Machine-learning estimates, not calculations

We ran ML-HSE06 hybrid DFT on Ca on Ti's site next to interstitial Cu in tetragonal SrTiO3 (I4/mcm) and found that its complex binding energy for (Ca_Ti-Cu_i)⁻¹ from Ca_Ti⁻² + Cu_i⁺¹ (> 0 is attractive) is 0.15 eV.